ML estimates for materials that may not exist:

crystal; space group; theory; remark; predicted a_V (lowest direct gap) [eV]
K₃SnIrI₈; Pmn2₁, no. 31; ML-r²SCAN+rVV10; -; 0.8
ErSbSe₃; P2₁/m, no. 11; ML-r²SCAN+rVV10; 4f levels left out; 1.6
Be₂V₃H₄ClO₁₁; I4₁/a, no. 88; ML-r²SCAN+rVV10; -; 0.1
CaAg2ZrF8; P63/mmc; ML-r²SCAN; -; 0.4
LiSc2Sb3Br2O7; Cc; ML-r²SCAN; -; 2.2
Sb₂S₂O₇; C2/m, no. 12; ML-r²SCAN+rVV10; -; -0.5
Cs₃Rb₃Cd₂H₁₀; I4/mcm, no. 140; ML-r²SCAN; -; 0.7
ScGa₂AlO₆; C2/c, no. 15; ML-r²SCAN; -; -5.9
RbP₁₂H₁₆C₄O₁₀; C2, no. 5; ML-r²SCAN+rVV10; -; 0.6
Al₄SbTe₂HS₂O₂₁; P2₁/c, no. 14; ML-r²SCAN+U+rVV10; -; -2.0
La₃Au₃Al₂SnO₁₄; P321, no. 150; ML-r²SCAN; -; -2.1
Nb2SiO6; P42/mnm; ML-r²SCAN+U; -; 0.3